formula, symmetry, case, theory, result
Na3AgS2, Ibam, -, ML-r²SCAN, mean lattice thermal conductivity with one isotope of each element at 300 K by the Boltzmann equation in r2SCAN 1.8 W/(m K)
K3NaFeMo2O11, Pca21, at T = 300 K, ML-r²SCAN, isotopically pure lattice thermal conductivity 0.6 W/(m K)
CrZnO4, C2/m, at T = 300 K, ML-r2SCAN+U, isotopically pure lattice thermal conductivity 1.4 W/(m K)
K2ZnO2, I4/mmm, at T = 300 K, ML-r²SCAN, isotopically pure lattice thermal conductivity 3.1 W/(m K)
KSiF5, Imm2, -, ML-r²SCAN, mean lattice thermal conductivity with one isotope of each element at 300 K by the Boltzmann equation in r2SCAN 1.5 W/(m K)
In3Hg2BiSe6S2, P4/mmm, -, ML-r2SCAN+rVV10, mean lattice thermal conductivity with one isotope of each element at 300 K by the Boltzmann equation in r2SCAN 0.7 W/(m K)
NaInTe2, I4/mcm, temperature: 300, ML-r2SCAN+rVV10, mean lattice thermal conductivity with one isotope of each element at 300 K by the Boltzmann equation in r2SCAN 0.8 W/(m K)
LiMgAl2SiH5, P1, at T = 300 K, ML-r²SCAN, isotopically pure lattice thermal conductivity 3 W/(m K)
Y4ZrAg4Te10, P-1, at T = 300 K, ML-r2SCAN+rVV10, isotopically pure lattice thermal conductivity 0.7 W/(m K)
Cd7InP16, I4mm, temperature: 300, ML-r²SCAN, mean lattice thermal conductivity with one isotope of each element at 300 K by the Boltzmann equation in r2SCAN 2.4 W/(m K)
Ca26Mg(O2)27, I4/mmm, at 300 K, ML-r²SCAN, isotopically pure lattice thermal conductivity 4 W/(m K)
SrCa2SbP, P4/mmm, at 300 K, ML-r²SCAN, isotopically pure lattice thermal conductivity 2.2 W/(m K)
Au2InAlSe2S2, P1, at T = 300 K, ML-r²SCAN, isotopically pure lattice thermal conductivity 1.2 W/(m K)
Ra3GdB3Pd3O15, C2/c, at T = 300 K, ML-r²SCAN, isotopically pure lattice thermal conductivity 2.7 W/(m K)
Ba2InAsS5, Cmc21, -, ML-r2SCAN+rVV10, mean lattice thermal conductivity with one isotope of each element at 300 K by the Boltzmann equation in r2SCAN 1.2 W/(m K)
Mg3HfO5, Pmma, at T = 300 K, ML-r²SCAN, isotopically pure lattice thermal conductivity 8 W/(m K)
Ca4SnN4, P-1, -, ML-r2SCAN+rVV10, mean lattice thermal conductivity with one isotope of each element at 300 K by the Boltzmann equation in r2SCAN 5 W/(m K)
Ba2Ge, R3, at T = 300 K, ML-r²SCAN, isotopically pure lattice thermal conductivity 0.8 W/(m K)
PbGdFeTiO6, Pc, temperature: 300, ML-r²SCAN, mean lattice thermal conductivity with one isotope of each element at 300 K by the Boltzmann equation in r2SCAN 2.0 W/(m K)
MnCoAgSeO6, R3, at T = 300 K, ML-r2SCAN+U, isotopically pure lattice thermal conductivity 3 W/(m K)
GaSiS3, P-31m, -, ML-r2SCAN+rVV10, mean lattice thermal conductivity with one isotope of each element at 300 K by the Boltzmann equation in r2SCAN 4 W/(m K)
ScGeBO5, P63/mmc, at T = 300 K, ML-r²SCAN, isotopically pure lattice thermal conductivity 14 W/(m K)
Ag2CdSb2Se5, Cm, at T = 300 K, ML-r2SCAN+rVV10, isotopically pure lattice thermal conductivity 0.5 W/(m K)
Co2SiO4, Pnma, at 300 K, ML-r2SCAN+U, isotopically pure lattice thermal conductivity 6 W/(m K)